ML-DFT-r2SCAN predicts that Li2HgP4O12 (P21/c) has a density-of-states mass of conduction electrons of 1.0 m₀.

ML-r2SCAN+rVV10 predicts that C17H10Br2F2N6 (P21/m) has a density-of-states mass of conduction electrons of 7 m₀.

ML-r2SCAN+rVV10 predicts that SrS2 (I4/mcm) has a density-of-states mass of conduction electrons of 2.0 m₀.

ML-r2SCAN+rVV10 gives the sodium lithium bismuth chloride Na2LiBiCl6 (P1) a density-of-states mass of conduction electrons of 2.6 m₀.

ML-r2SCAN+rVV10 predicts that the sodium calcium iodide NaCa2I5 (P4/n) has a density-of-states mass of conduction electrons of 1.4 m₀.

ML-r2SCAN+rVV10 gives Li2BiSbTe4 (P2/m) a density-of-states mass of conduction electrons of 0.3 m₀.

ML-r2SCAN+rVV10 gives Sr4GeS5 (I4) a density-of-states mass of conduction electrons of 1.1 m₀.

ML-r2SCAN+rVV10 predicts that C10H10W (P21/c) has a density-of-states mass of conduction electrons of 5 m₀.

ML-DFT-r2SCAN gives the zinc beryllium telluride ZnBeTe2 (P3m1) a density-of-states mass of conduction electrons of 0.9 m₀.

ML-DFT-r2SCAN predicts that the copper neptunium selenide Cu2NpSe3 (Cmmm) has a density-of-states mass of conduction electrons of 6 m₀.

ML-r2SCAN+rVV10 gives H27C28N3O5 (P21) a density-of-states mass of conduction electrons of 9 m₀.

ML-r2SCAN+rVV10 predicts that the cesium rubidium bismuth chloride Cs2RbBiCl6 (P1) has a density-of-states mass of conduction electrons of 2.2 m₀.

ML-DFT-r2SCAN gives Ca2HgZrSe5 (Cmc21) a density-of-states mass of conduction electrons of 0.8 m₀.

ML-DFT-r2SCAN predicts that Al3BN4 (Cm) has a density-of-states mass of conduction electrons of 0.4 m₀.

ML-DFT-r2SCAN predicts that the cesium lead oxide Cs6PbO6 (R-3) has a density-of-states mass of conduction electrons of 0.8 m₀.

ML-DFT-r2SCAN predicts that La2(CN2)NI (Cmmm) has a density-of-states mass of conduction electrons of 1.0 m₀.

ML-r2SCAN+rVV10 gives C12H8N2O4S3 (P21212) a density-of-states mass of conduction electrons of 7 m₀.

ML-DFT-r2SCAN predicts that the calcium titanium zirconium nitride Ca2TiZrN4 (Pmn21) has a density-of-states mass of conduction electrons of 1.4 m₀.

ML-r2SCAN+U gives CaMn(SeO4)2 (I-4m2) a density-of-states mass of conduction electrons of 0.5 m₀.

ML-DFT-r2SCAN predicts that terbium tantalate (P2/c) has a density-of-states mass of conduction electrons of 3 m₀.

ML-r2SCAN+rVV10 predicts that C17K12BrFN2O2 (P-1) has a density-of-states mass of conduction electrons of 4 m₀.

ML-r2SCAN+rVV10 gives C12H14N2O (P21) a density-of-states mass of conduction electrons of 6 m₀.

ML-r2SCAN+U predicts that K5UTiF12 (P-1) has a density-of-states mass of conduction electrons of 22 m₀.

ML-DFT-r2SCAN predicts that YRh(BO3)2 (P1) has a density-of-states mass of conduction electrons of 4 m₀.

ML-r2SCAN+rVV10 gives AuC8H16Se4I (I4) a density-of-states mass of conduction electrons of 3 m₀.

ML-DFT-r2SCAN gives RaGeTeO6 (P-6c2) a density-of-states mass of conduction electrons of 0.4 m₀.

ML-DFT-r2SCAN predicts that Sr2SiAg4GeO8 (P21) has a density-of-states mass of conduction electrons of 0.4 m₀.

ML-DFT-r2SCAN predicts that the sodium thallium manganese oxide Na2Tl2MnO6 (C2/m) has a density-of-states mass of conduction electrons of 0.5 m₀.

ML-DFT-r2SCAN gives the barium zirconium oxide Ba2Zr3O8 (C2/m) a density-of-states mass of conduction electrons of 2.1 m₀.

ML-r2SCAN+rVV10 predicts that C12H8PdBr8NiO4 (C2/c) has a density-of-states mass of conduction electrons of 7 m₀.

ML-r2SCAN+rVV10 gives the rubidium zinc tin telluride Rb2ZnSnTe4 (I-42m) a density-of-states mass of conduction electrons of 0.4 m₀.

ML-DFT-r2SCAN predicts that the tin manganese sulfide Sn3MnS4 (P2/c) has a density-of-states mass of conduction electrons of 0.5 m₀.